compound  symmetry  functional  energy of formation [eV per atom]
eta-Hf₄NZn₂  -  ML-DFT-r2SCAN  -0.71
AuSr₂Zn₂  No. 38  ML-DFT-r2SCAN  -0.44